Estimates for ideal, clean interfaces

compound; method; remark; work of separation [J/m²]
MnIr(112) on top of cubic C(111); ML-r²SCAN+rVV10; this method failed a lab check: work of separation; 4.24